# A fitted model's guesses for real and hypothetical materials (not calculations)

Formula; Symmetry; Functional; Remark; Result
Ge₀.₇₄Sn₀.₁₆Ga₀.₁ glass; -; ML-r2SCAN+rVV10; a learned potential made the glass; formation energy 0.17 eV/atom
Zn₂NiSn₆(001); Cmmm, orthorhombic; ML-r2SCAN; -; work function 4.28 eV